Rough figures, taken from calculations and perturbed at random

According to approximate HSE06, C substituting for O paired with the La-on-Zr substitution at nearest-neighbour distance in HfZrO4 (Pc) (an ordered alloy) has a E(0/-1) − E_VBM of 3.21 eV.
At the approximate HSE06 level, a nearest-neighbor pair of F on the O site and C replacing an O atom in ferroelectric orthorhombic HfO2 shows a fixed-charge binding energy (q = +2) of -0.64 eV.
According to approximate HSE06, the Al-on-Sc substitution paired with a vacancy on the Sc sublattice at nearest-neighbour distance in bixbyite Sc2O3 has a charge transition level (0/-3) below the conduction band minimum of 3.43 eV.
According to approximate HSE06, F on O's site next to interstitial H in MgO (Fm-3m) has a location of ε(+2/0) above the valence band edge of 3.81 eV.
At the approximate r2SCAN level, interstitially diffusing C, q = +4 in bixbyite In2O3 shows a migration enthalpy (in all three dimensions) of 1.66 eV.
According to approximate HSE06, nitrogen in place of one oxygen atom next to titanium in place of one hafnium atom in HfSiO4 (I41/amd) has a Fermi-level-dependent binding energy at mid-gap of 0.65 eV.
At the approximate HSE06 level, Mg at a site normally held by Si as a nearest neighbour of one Hf atom in place of a host Si atom in β-Si3N4 (remark: the host may rearrange around Hf_Si–Mg_Si(+1)) shows a binding energy for Hf_Si(0) + Mg_Si(0) + h⁺ → Hf_Si–Mg_Si(+1) of 0.53 eV.
At the approximate HSE06 level, the S_O-Ti_Ga pair in monoclinic Ga2O3 shows a binding energy associated with S_O(0) + Ti_Ga(0) → S_O–Ti_Ga(0) of -0.12 eV.
According to approximate HSE06, P at a site normally held by Si as a nearest neighbour of P occupying one Si site in 4H-SiC (P63mc) has a +1/0 charge-state transition energy above the VBM of 2.7 eV.
According to approximate HSE06, the first-neighbour pair formed by substitutional Y on the Al site and Ti substituting for Al in wurtzite AlN has a ε(+1/0) referenced to the valence band edge of 3.64 eV.
According to approximate HSE06, a complex of aluminum on the germanium site and a vacant germanium site in diamond-cubic Ge (Fd-3m) (remark: Al_Ge–v_Ge(-2) may not be converged) has a binding energy (positive if they attract) (between neutral defects) of 0.5 eV.
According to approximate HSE06, one O atom in place of a host N atom and the B-on-Ga substitution on neighbouring sites in wurtzite GaN (P63mc) has a E_B (neutral) of 0.19 eV.
At the approximate r2SCAN level, Ge_Cu–V_Cu pair in Cu (Fm-3m) (fcc) shows an activation energy for migration (in all three dimensions) of 1.1 eV.
According to approximate r2SCAN, Mn in interstitial configuration carrying total charge 0 in BN (zinc-blende, unpaired electrons: 1) (remark: If the spin changes on the way, to 3 unpaired electrons, the barrier in r2SCAN could be as low as 1.60 eV; If the spin changes on the way, to 3 unpaired electrons, the barrier in HSE06 could be as low as 1.38 eV) has a rate-limiting migration barrier (in all three dimensions) of 1.83 eV.
At the approximate HSE06 level, Na at a Zn site beside Cl in place of one O atom in wurtzite ZnO (remark: a level of Na_Zn may be missing) shows a binding energy with pair and constituents neutral of 3.56 eV.
According to approximate HSE06, the Ge_Si-Cu_i complex in alpha-quartz SiO2 has a binding energy (positive if they attract) (Ge_Si(0) + Cu_i(+1) → Ge_Si–Cu_i(+1)) of 0.37 eV.
According to approximate HSE06, substitutional Sc on the Zr site and Nb on the Zr sublattice side by side in monoclinic ZrO2 has a binding energy of the complex formed via Nb_Zr(+1) + Sc_Zr(0) → Nb_Zr–Sc_Zr(+1) of 0.06 eV.
At the approximate HSE06 level, C on Si's site next to interstitial O in zinc-blende SiGe (an ordered alloy) (remark: C_Si–O_i(0) can rearrange into a lower defect; C_Si(0) can rearrange into a lower defect) shows a binding energy (positive if they attract) (Fermi level at the valence band's top) of 0.34 eV.
According to approximate HSE06, an extra, interstitial hydrogen atom beside a F_S substitution in bulk 2H-MoS2 has a binding energy with the Fermi level at mid-gap of 1.17 eV.
At the approximate HSE06 level, Li on Zn's site next to interstitial F in InGaZnO4 (P2/m) (an ordered alloy) (remark: Li_Zn–F_i can rearrange into a lower defect; F_i can rearrange into a lower defect) shows a binding energy for E_F pinned at the conduction band's bottom of -0.18 eV.
According to approximate HSE06, substitutional nitrogen on the oxygen sublattice in rutile SnO2 (P42/mnm) (remark: N_O(+5) can rearrange into a lower defect; N_O(+5) may not be converged; N_O(+4) may not be converged; the host may rearrange around N_O(+4); the host may rearrange around N_O(+5)) has a transition level above valence band (+5/+4) of 0.82 eV.
According to approximate HSE06, As on Ga's site next to Be on Ga's site in ZB GaAs has a binding energy (positive if they attract) (between neutral defects) of 1.14 eV.
At the approximate HSE06 level, a complex of a germanium atom occupying an aluminum site and substitutional titanium on the aluminum sublattice in corundum (Al2O3) shows an energy lowering upon pairing, Ge_Al(-1) + Ti_Al(0) → Ge_Al–Ti_Al(-1) of 0.54 eV.
According to approximate HSE06, N on the O sublattice with the Sr_La substitutional defect as its nearest neighbour in hexagonal La2O3 (remark: the host may rearrange around N_O–Sr_La(+1)) has a location of ε(+1/-1) above the valence band edge of 2.46 eV.
According to approximate HSE06, the 1NN complex of the V_Ti defect with substitutional Nb on the Ti site in anatase TiO2 (remark: the host may rearrange around v_Ti(0)) has a binding energy evaluated at mid-gap of 0.68 eV.
At the approximate HSE06 level, B substituting for Si directly beside interstitial C in diamond cubic Si shows an energy released by the reaction B_Si(-1) + C_i(+1) + h⁺ → B_Si–C_i(+1) of 1.64 eV.
At the approximate r2SCAN level, migration of interstitial aluminum in ZnSe (F-43m) (zinc-blende, charge +3) (remark: In r2SCAN a form with the displaced host atom further from the guest, or the host further rearranged, lies up to 0.2 eV below the lowest compact form) shows an energy barrier for diffusion (excluding formation) (in all three dimensions) of 1 eV.
According to approximate r2SCAN, the +3 state of diffusing In interstitials in Y3Al5O12 (garnet) has a hopping barrier for long-range diffusion (in all three dimensions) of 1.75 eV.
According to approximate r2SCAN, Si(Ta) diffusing via V(Ta) in WC-type TaN has a rate-limiting migration barrier (within the (0 0 1) plane) of 3.94 eV.
At the approximate HSE06 level, a nearest-neighbor pair of a V_P vacancy and substitutional Cd on the Ga sublattice in zinc-blende GaP (F-43m) (remark: v_P can rearrange into a lower defect) shows a binding energy (positive if they attract) (Cd_Ga(-1) + v_P(0) → Cd_Ga–v_P(-1)) of 1.12 eV.
At the approximate HSE06 level, substitutional Al on the Ge site paired with one P atom in place of a host Ge atom at nearest-neighbour distance in quartz-type GeO2 shows a binding energy (positive if they attract) (Al_Ge(0) + P_Ge(+1) → Al_Ge–P_Ge(+1)) of 0.72 eV.
According to approximate HSE06, calcium at a lanthanum site paired with a magnesium atom occupying an aluminum site in rhombohedral LaAlO3 (R-3c) has a neutral-state association energy of 1.18 eV.